1. Cs2Ba3SnGeP5 in P6_3/m: ML-r2SCAN with spin–orbit coupling bandgap (r2SCAN, SOC included) 0.31 eV
2. BaSbO2F in I-4: ML-r2SCAN with spin–orbit coupling bandgap (r2SCAN, SOC included) 3.43 eV
3. C7H19BrN2 in P21: ML-r2SCAN with spin–orbit coupling bandgap (r2SCAN, SOC included) 5.52 eV
4. Ba3YBiS6 in R-3c: ML-r2SCAN with spin–orbit coupling bandgap (r2SCAN, SOC included) 2.03 eV
5. Ni12H10Cl2NNaO5 in P-1: ML-r2SCAN with spin–orbit coupling bandgap (r2SCAN, SOC included) 1.01 eV
6. CsTc3Se4I2 in P21/c: ML-r2SCAN with spin–orbit coupling bandgap (r2SCAN, SOC included) 1.07 eV
7. hafnium pyroarsenate (HfAs2O7) in Cc: ML-r2SCAN with spin–orbit coupling bandgap (r2SCAN, SOC included) 4.81 eV
8. Ca2Ag2ZrS5 in C2/m: ML-r2SCAN with spin–orbit coupling bandgap (r2SCAN, SOC included) 0.63 eV